Surrogate-model predictions

[surrogate r2SCAN+rVV10] R-3 Mo3Te4(11-20) on Fm-3m Cu(111): work of separation = 1 J m-2
[surrogate r2SCAN+rVV10] Pm-3m NdCd(100) on Pmmn Cu3Sn(001): work of separation = 2.4 J m-2
[surrogate r2SCAN+rVV10] cubic CsPbF3(100) on a SiO2(100) (I-42d) substrate: work of separation = 1 J m-2
[surrogate r2SCAN+rVV10] Ti(0001) on Al-ended V2AlC(0001) (remark: this method has passed no lab check, and failed one on pairs that react): work of separation = 4.2 J m-2